| Compound | Symmetry | Case | Theory | Remark | Result |
|---|---|---|---|---|---|
| a-Al2O3/In3Ru interface | - | - | ML-DFT-r2SCAN | a learned potential made the glass | unrelaxed work of separation 0.44 J/m2 |
| tetragonal Tl2MoO6 | I-4, No. 82 | - | ML-DFT-r2SCAN | - | G-modulus 21.3 GPa |
| germanium/In0.125Ga0.875As0.375P0.625 interface on GaAs(001) | - | - | ML-HSE06 + spin-orbit coupling | this method failed a lab check | conduction band offset ΔE_c (positive if lower in Ge) 0.21 eV |
| Rh host with Ba solute at T = 900 K | - | - | ML-DFT-r2SCAN | - | free energy of solute segregation to grain boundaries -2.12 eV |
| orthorhombic Mg2HfO4 | Pnma, No. 62 | - | ML-DFT-r2SCAN | without LO-TO splitting | maximum zone-center phonon frequency (no LO-TO splitting) 766 cm-1 |
| tetragonal Hf2N2Se | P42/nmc, No. 137 | - | ML-DFT-r2SCAN | - | incompressibility 140 GPa |
| Ga0.5625In0.4375As/Hg0.375Zn0.625S0.25Se0.75 interface on AlAs0.3125Sb0.6875(001) | - | - | ML-HSE06 + spin-orbit coupling | this method failed a lab check | conduction band offset ΔE_c (positive if lower in In0.4375Ga0.5625As) 0.03 eV |
| Y5Si3/cadmium sulfide (0001) | - | - | ML-DFT-r2SCAN | - | interfacial energy σ -2.19 J/m2 |
| monoclinic barium arsenate | C2/c, No. 15 | - | ML-DFT-r2SCAN | - | E_f -2.51 eV per atom |
| Ba2SrFeO4 | P2 | (111) surface | ML-DFT-r2SCAN | - | surface formation energy 0.66 J/m2 |
| tetragonal Y4Ag3Al (103) | P4/mmm, No. 123 | - | ML-DFT-r2SCAN | - | surface formation energy 1.17 J/m2 |
| triclinic C11F19NO4 | P1, No. 1 | - | ML-r2SCAN+rVV10 | - | electron effective mass m* 10.5 m_e |
| PdIn | P63/mmc | (11-20) surface | an ML model of the study of adsorption in HSE06 (starting from r2SCAN's structures) | - | E_ads(S) from HSE06 -0.47 eV |
| a-SiO2/V3In interface | - | - | ML-DFT-r2SCAN | a learned potential made the glass; this method failed a lab check | WF_eff 4.11 eV |
| AlAs0.9375P0.0625/Al0.75Ga0.25As on AlAs0.625P0.375(001) | - | - | ML-HSE06 + spin-orbit coupling | this method failed a lab check | conduction band offset ΔE_c (positive if lower in AlAs0.9375P0.0625) 0.15 eV |
| NaLiTl2I8 | P21 | - | ML-r2SCAN+rVV10 | - | direction-averaged phonon thermal conductivity of the isotopically pure crystal at 300 K from the Boltzmann transport equation with r2SCAN 0.240 W m⁻¹ K⁻¹ |
| non-crystalline Ge41Sb11Se31S17 | - | - | ML-r2SCAN+rVV10 | a learned potential made the glass | mass density ρ_m 4.57 g cm⁻³ |
| orthorhombic BaSrGaPd | Amm2, No. 38 | - | ML-DFT-r2SCAN | - | ħω_p 2.99 eV |
| LaSi3As5 | R3m | - | ML-PBEsol + spin-orbit coupling | - | intrinsic resistivity at 300 K 76 uOhm cm |
| tetragonal Sr2CoTe2O7 | P-421m, No. 113 | - | ML-r2SCAN+U | without LO-TO splitting | maximum zone-center phonon frequency (no LO-TO splitting) 791 cm-1 |
| strontium zirconate/Ba0.5Sr0.5Hf0.25Ti0.75O3 interface on AgNbO3(001) | - | - | an ML model of a dielectric-dependent hybrid + spin-orbit coupling | this method failed a lab check | valence band offset ΔE_v (positive if lower in Ba0.5Sr0.5Hf0.25Ti0.75O3) -0.57 eV |
| platinum(111)/RbDyO2(0001) junction | - | - | ML-r2SCAN+rVV10 | this method failed a lab check | work of separation (WoS) 0.67 J/m2 |
| RaLa2Cu2ZnTe3Se3 | Cm | - | ML-DFT-r2SCAN | - | r2SCAN high-frequency relative permittivity 8.0 |
| AlTaP | P-62m | Ta and Al on each other's sites, charge: 0 | ML-DFT-r2SCAN | - | defect formation energy E_form of a closely spaced antisite pair 2.04 eV |
| cubic barium manganese tungstate | Fm-3m, No. 225 | - | ML-r2SCAN+U and HSE06 | - | ε_∞ 4.36 |
| CrW2Mo2O15 | P-1 | - | ML-DFT-HSE06 | - | predicted band gap E_g 2.95 eV |
| β-Ga1.25Al0.75O3/β-Ga0.5Al1.5O3 interface on β-Al0.5Ga1.5O3(001) | - | - | an ML model of a dielectric-dependent hybrid + spin-orbit coupling | this method failed a lab check | valence band offset ΔE_v (positive if lower in β-Al1.5Ga0.5O3) 0.23 eV |
| tungsten diphosphide/InGaP2(001) | - | - | ML-DFT-r2SCAN | - | interfacial energy σ 1.38 J/m2 |
| Ru host with Ti solute at T = 450 K | - | - | ML-DFT-r2SCAN | - | free energy of solute segregation to grain boundaries -0.28 eV |
| indium phosphide/In0.8125Al0.1875As0.875P0.125 interface on GaP(001) | - | - | ML-HSE06 + spin-orbit coupling | this method failed a lab check | conduction band offset ΔE_c (positive if lower in InP) -0.14 eV |
| cubic zinc gallate | Fd-3m, No. 227 | antisite Ga on the Zn sublattice | ML-DFT-HSE06 | further charges may be stable | (+/0) level relative to the valence band maximum 4.43 eV |
| trigonal V3W5Cu2 (10-12) | P-3c1, No. 165 | - | ML-DFT-r2SCAN | - | WF 4.39 eV |